| crystal | symmetry | case | theory | remark | result |
|---|---|---|---|---|---|
| MgSe/In0.3125Ga0.6875As on Al0.8125Ga0.1875Sb(001) | - | - | ML-HSE06 + spin-orbit coupling | this method failed a lab check | electron barrier from MgSe into In₀.₃₁₂₅Ga₀.₆₈₇₅As -1.2 eV |
| a-Al₀.₅₆Si₀.₃₄Ti₀.₁O₁.₇₂ | - | - | ML-r2SCAN | a learned potential made the glass | E_form -3.0 eV/atom |
| Rh(001) on ScPO4(100) (zircon structure) | - | - | ML-r²SCAN+rVV10 with HSE06 band edges | - | n-SBH 2.5 eV |
| Pm-3m NbRh3(100) on P63mc BeO(11-20) | - | - | ML-r²SCAN+rVV10 with HSE06 band edges | this method failed a lab check | n-SBH 4.9 eV |
| GaN channel with an amorphous NbN₀.₆₅O₁.₅₂ dielectric | - | - | ML-r²SCAN with hybrid band edges | a learned potential made the glass; this method failed a lab check | conduction band discontinuity (Nb₁O₁.₅₂N₀.₆₅ relative to GaN) 0.2 eV |
| Re(101̄0)/monolayer α-In₂Se₃ (tetrahedral In down) junction | - | - | ML-r²SCAN+rVV10 with HSE06 band edges | this method failed a lab check | n-SBH 0.3 eV |
| InPd₆Sr₂ | No. 12 | - | ML-r2SCAN | - | unscreened plasma frequency 3.5 eV |
| GeSeTe₅ | No. 166 | - | ML-HSE06 | - | predicted band gap 0.0 eV |
| CTi₂ | No. 164 | - | ML-r2SCAN | - | formation enthalpy -0.7 eV/atom |
| BiMgO₅V | No. 14 | nitrogen-for-oxygen substitution (N_O) | ML-r²SCAN with HSE06 band edges | further charges may be stable | (1−/0) thermodynamic transition level above the valence band edge 1.7 eV |
| Cu₇PS₆ | No. 198 | - | ML-r2SCAN | - | predicted band gap 1.2 eV |
| Al₄C₄Th | No. 164 | - | ML-r2SCAN | - | hole effective mass m_h* 0.9 m₀ |
| Ga₀.₅₆₂₅In₀.₄₃₇₅As/Al₀.₅In₀.₅As heterojunction on a (001) GaAs substrate | - | - | ML-HSE06 + spin-orbit coupling | this method failed a lab check | electron barrier from In₀.₄₃₇₅Ga₀.₅₆₂₅As into In₀.₅Al₀.₅As 0.5 eV |
| Bi₆Pr₅Sc₃Si₄ (112̄2) surface | No. 163 | - | ML-r²SCAN+rVV10 | - | γ_surf 1.0 J/m² |
| amorphous W61Ni25Al14 | - | - | ML-r2SCAN | a learned potential made the glass; the modulus is about 15% above a fully relaxed glass's | E-modulus 195 GPa |
| CrHfSe₄ | No. 12 | - | ML-r²SCAN+rVV10 | - | formation enthalpy -1.1 eV/atom |
| Na₂Pb₂Se₂Te | No. 148 | temperature: 300 | ML-r²SCAN+rVV10 | - | isotopically pure average lattice thermal conductivity at 300 K (r2SCAN, BTE) 0.7 W/m-K |
| cubic Mg₃P₂ | - | chromium-for-magnesium substitution (CrMg) | ML-HSE06 | further charges may be stable | (0/1+) thermodynamic transition level above the valence band edge 0.7 eV |
| AgGeO₁₂P₃Sn | No. 167 | - | ML-HSE06 | - | formation enthalpy -2.0 eV/atom |
| amorphous Ge43Al19Te30S8 | - | - | ML-r²SCAN+rVV10 | a learned potential made the glass | E_form -0.2 eV/atom |
| a-Ge₁₁S₃₅Si₁₆Te₃₈ | - | - | an ML model of a learned potential | - | mass per unit volume 3.6 g cm⁻³ |
| β-Ga₂O₃/β-AlGa₀.₇₅In₀.₂₅O₃ heterojunction on a (010) β-AlGaO₃ substrate | - | - | an ML model of a dielectric-dependent hybrid + spin-orbit coupling | this method failed a lab check | hole barrier from β-Ga₂O₃ into β-AlIn₀.₂₅Ga₀.₇₅O₃ 0.1 eV |
| YLuO₃/KNbO₃ heterojunction on a (001) KTaO₃ substrate | - | - | an ML model of a dielectric-dependent hybrid + spin-orbit coupling | this method failed a lab check | electron barrier from YLuO₃ into KNbO₃ -3.7 eV |
| HfS | No. 12 | - | ML-r²SCAN+rVV10 | - | modulus of elasticity in shear 74 GPa |
| rhombohedral Zr₃O(0001)/fcc Rh(100) interface | - | - | ML-r²SCAN+rVV10 | this method failed a lab check | separation work 6.3 J/m² |
| 4H-SiC channel with an amorphous Lu₀.₆Si₀.₄O₁.₇ dielectric | - | - | ML-r²SCAN with hybrid band edges | a learned potential made the glass; this method failed a lab check | conduction band discontinuity (Lu₀.₆Si₀.₄O₁.₇ relative to 4H-SiC) 1.3 eV |
| Sb(011̄2)/monolayer SnSe junction | - | - | ML-r²SCAN+rVV10 with HSE06 band edges | this method failed a lab check | n-SBH 0.9 eV |
| CaSnF6 | R-3 | - | ML-r2SCAN | - | ε_s 4.8 |
| BeNa₂SnTe₄ | No. 121 | - | ML-HSE06+D3 | - | predicted band gap 0.8 eV |
| cubic BaF₂(111)/monoclinic HfO₂(111̄) heterointerface | - | - | ML-r²SCAN+rVV10 with HSE06 band edges | - | hole barrier from BaF₂ into HfO₂ -2.7 eV |
| Au₆Nb₄O₄₁Ra₁₀W₆ | No. 4 | nickel-for-gold substitution (NiAu) | ML-r²SCAN+rVV10 with HSE06 band edges | further charges may be stable | (1−/0) thermodynamic transition level above the valence band edge 2.4 eV |
| RbYTe4 | P42/mnm | - | ML-HSE06 | - | predicted band gap 0.8 eV |